Estimated by a model fitted to DFT

tetragonal SrTiO3, complex of Be in place of one Sr atom and substitutional Ga on the Sr sublattice; ML-predicted HSE06 (remark: shallow levels aren't counted); transition level above valence band (+2/+1) 0.43 eV
zincblende gallium monophosphide [F-43m], cadmium substituting for gallium next to interstitial vanadium; ML-estimated HSE06 hybrid DFT; association energy (positive means attraction) for Cd_Ga^-1 + vanadium_i^+1 ⇌ (Cd_Ga–vanadium_i)^0 0.64 eV